Estimated by a model fitted to DFT

Crystal & Functional & Remark & Interface separation energy [J m⁻²] \\
\hline
PtS(001) [P4$_2$/mmc] grown on Cs$_2$ZrCl$_6$(100) [Fm$\bar{3}$m] & ML-r2SCAN+rVV10 & - & 0.22 \\
Co(10$\bar{1}$0) [P6$_3$/mmc] grown on LaCd(100) [Pm$\bar{3}$m] & ML-r2SCAN+rVV10 & - & 3.65 \\
V$_3$Ge(111) [Pm$\bar{3}$n] grown on Fe(111) [Im$\bar{3}$m] & ML-r2SCAN+rVV10 & - & 5.5 \\
CsPbF$_3$(100) [Pm$\bar{3}$m] grown on ThS$_2$(011) [Pnma] & ML-r2SCAN+rVV10 & - & 0.78 \\
Pm-3m TbHg(110) on R-3m Cs2O(0001) & ML-r2SCAN+rVV10 & this method failed a lab check: work of separation & 0.42 \\
LiPd(0001) [P$\bar{6}$m2] grown on MoSi$_2$(110) [I4/mmm] & ML-r2SCAN+rVV10 & - & 3.16 \\
ZrC(100) [Fm$\bar{3}$m] grown on Ni(100) [Fm$\bar{3}$m] & ML-r2SCAN+rVV10 & - & 3.14 \\
VIr$_3$(110) [Pm$\bar{3}$m] grown on LiNbO$_3$(11$\bar{2}$0) [R3c] & ML-r2SCAN+rVV10 & this method failed a lab check: work of separation & 2.35 \\
ZrGe(010) [Pnma] grown on Hf$_3$Te$_2$(001) [I4/mmm] & ML-r2SCAN+rVV10 & - & 0.87 \\
LaMg(110) [Pm$\bar{3}$m] grown on KAuO$_2$(010) [Pmmm] & ML-r2SCAN+rVV10 & this method failed a lab check: work of separation & 1.59 \\
Fm-3m YSb(100) on Fm-3m LuS(100) & ML-r2SCAN+rVV10 & - & 0.78 \\
Pm-3m LaMg(111) on P4/mmm MnPd(001) & ML-r2SCAN+rVV10 & - & 2.58 \\
Pm-3m YbHg(100) on P4/mmm Ca3BN3(110) & ML-r2SCAN+rVV10 & this method failed a lab check: work of separation & 1.21 \\
ZrSi(010) [Cmcm] grown on ZrMo$_2$(111) [Fd$\bar{3}$m] & ML-r2SCAN+rVV10 & - & 4.41 \\
BaTiO$_3$(100) [P4mm] grown on ZnAl$_2$Se$_4$(100) [I$\bar{4}$] & ML-r2SCAN+rVV10 & - & 0.42 \\
Ta$_2$O$_5$(110) [C2/c] grown on GaSe(0001) [P6$_3$/mmc] & ML-r2SCAN+rVV10 & - & 0.34 \\